Estimated by a model fitted to DFT

We ran ML-estimated HSE06 on a complex of an I_O substitution and a copper atom at an interstitial site in baddeleyite-type HfO2 and found that its neutral-state association energy is 1.59 eV.

When interstitial Cr in the +3 charge state in litharge-type SnO is calculated with ML-estimated HSE06, the diffusion barrier is 1.03 eV.

We ran ML-predicted r2SCAN on Pd_int^+2 in AlN (wurtzite) and found that its rate-limiting migration barrier is 1.51 eV.

When interstitial Ni paired with a single Ti atom replacing Ge at nearest-neighbour distance in α-quartz GeO2 in P3121 is calculated with surrogate HSE06, the equilibrium binding energy at the host's own trapped hole's level is 0.02 eV.

We ran estimated HSE06 on a Cu atom occupying a Zr site next to Nb on the Zr site in monoclinic ZrO2 and found that its energy lowering upon pairing, Cu_Zr(0) + Nb_Zr(+1) → Cu_Zr–Nb_Zr(+1) is 0.25 eV.

We ran estimated HSE06 on Ti substituting for Si as a nearest neighbour of Sc substituting for C in 4H-SiC in P63mc (remark: shallow levels aren't counted) and found that its +1/0 charge-state transition energy above the VBM is 1.24 eV.

When the nearest-neighbour configuration of one F atom in place of a host O atom and As substituting for Ti in tetragonal SrTiO3 in I4/mcm is calculated with ML-estimated HSE06 (remark: shallow levels aren't counted), the transition level above valence band (+2/0) is 2.88 eV.

When Ti in place of one In atom beside substitutional Fe on the In sublattice in bixbyite In2O3 in Ia-3 is calculated with estimated HSE06 (remark: shallow levels aren't counted), the transition level above valence band (+1/0) is 2.04 eV.

When Mo occupying one In site and substitutional Sr on the In site side by side in zinc-blende InP is calculated with ML-HSE06 (remark: shallow levels aren't counted), the E(+1/0) − E_VBM is 0.77 eV.

We ran ML-predicted HSE06 on a complex of Ca substituting for Si and Na at a Si site in α-quartz SiO2 (remark: shallow levels aren't counted) and found that its position of the -1/-2 level above the VBM is 3.95 eV.

We ran surrogate HSE06 on a complex of carbon on the oxygen site and substitutional tungsten on the yttrium sublattice in bixbyite Y2O3 (remark: shallow levels aren't counted) and found that its transition level above valence band (+1/0) is 3.48 eV.

We ran ML-predicted HSE06 on a nearest-neighbor pair of a Sb_W substitution and chlorine substituting for sulfur in 2H-WS2 in P63/mmc and found that its binding energy (attraction positive) for Cl_S(+1) + Sb_W(-1) → Cl_S–Sb_W(0) is 0.74 eV.

We ran surrogate HSE06 on the Nb_Ti-Cu_i complex in anatase TiO2 (remark: shallow levels aren't counted) and found that its ε(+3/+2) − E_V is 1.92 eV.

We ran ML-HSE06 on a complex of Sn at a site normally held by Al and P on the O sublattice at nearest-neighbour separation in sapphire (Al2O3) and found that its pair binding energy at total charge 0 is 1.61 eV.

We ran ML-predicted r2SCAN on arsenic migration by the vacancy mechanism in Co in P63/mmc (hcp, on Co's site, paired with a vacancy of Co) and found that its energy barrier for diffusion (excluding formation) is 0.79 eV.

When C substituting for S paired with Si on the S site in molybdenite (MoS2) in P63/mmc is calculated with ML-predicted HSE06, the binding energy evaluated at mid-gap is 1.32 eV.

When the In-on-B substitution in the first coordination shell of interstitial Be in h-BN in P63/mmc is calculated with estimated HSE06, the association energy for In_B(-2) + Be_i(0) → In_B–Be_i(-2) is 2.03 eV.

We ran surrogate r2SCAN on S atom at an interstitial site with charge +2 in Cu2O in Pn-3m (cuprite) and found that its activation energy for migration is 0.71 eV.

When hafnium on the gallium site next to a copper interstitial in β-Ga2O3 in C2/m is calculated with surrogate HSE06, the Fermi-level-dependent binding energy at mid-gap is -0.28 eV.

We ran ML-estimated HSE06 on Be at a site normally held by Ga next to Mg occupying one Ga site in zinc-blende GaP and found that its complex binding energy for total charge -2 is -0.32 eV.

When the P_Se-Te_Se pair in zinc-blende ZnSe is calculated with ML-estimated HSE06, the complex binding energy, P_Se(+1) + Te_Se(0) → P_Se–Te_Se(+1) is 0.69 eV.

We ran ML-estimated r2SCAN on Y_Ga with a neighbouring V_Ga in charge state +3 in GaSb in F-43m (zinc-blende) and found that its activation energy for migration is 1.88 eV.

We ran ML-HSE06 on the nearest-neighbour pair of the O monovacancy and substitutional Sc on the Si site in hafnon, HfSiO4 and found that its binding energy (attraction positive) for Sc_Si(-1) + v_O(+1) → Sc_Si–v_O(0) is 1.54 eV.

We ran surrogate HSE06 on a complex of P substituting for C and a H_i interstitial in cubic diamond (C) and found that its binding energy (positive if they attract) (P_C(+1) + H_i(-1) → P_C–H_i(0)) is 1.49 eV.

We ran ML-estimated HSE06 on the 1NN complex of substitutional Ti on the Zr site with In on the Zr sublattice in HfZrO4 in Pc (an ordered alloy) (remark: shallow levels aren't counted) and found that its E(0/-1) − E_VBM is 0.74 eV.

We ran estimated HSE06 on the In_Sn-Y_Sn complex in rutile SnO2 and found that its charge-conserving binding energy for In_Sn(-1) + Y_Sn(-1) → In_Sn–Y_Sn(-2) is -0.38 eV.

We ran surrogate HSE06 on the Ge_Cd-Na_Cd complex in zinc-blende CdTe in F-43m (remark: shallow levels aren't counted) and found that its +1/-1 ionization level above the VBM is 1.13 eV.

When Na on the Zn sublattice and a single Co interstitial side by side in zinc-blende ZnS is calculated with ML-estimated HSE06 (remark: shallow levels aren't counted), the +1/0 thermodynamic level (from VBM) is 1.12 eV.

We ran surrogate HSE06 on the Fe_i-H_i complex in diamond cubic Si in Fd-3m and found that its pair binding energy for a Fermi level at the conduction band's bottom is 1.11 eV.

We ran ML-estimated HSE06 on a nearest-neighbor pair of a Cu_i interstitial and substitutional Re on the Ga sublattice in zinc-blende GaAs (remark: shallow levels aren't counted) and found that its ε(+1/0) referenced to the valence band edge is 0.93 eV.

When the first-neighbour pair formed by Be substituting for Zr and a single Cu interstitial in ZrSiO4 in I41/amd is calculated with surrogate HSE06 (remark: shallow levels aren't counted), the 0/-1 level below the conduction band minimum is 3.07 eV.

We ran ML-predicted HSE06 on the nearest-neighbour configuration of substitutional C on the N site and a single Zn atom replacing Si in β-Si3N4 and found that its binding energy (positive if they attract) (C_N(-1) + Zn_Si(-2) → C_N–Zn_Si(-3)) is -1.77 eV.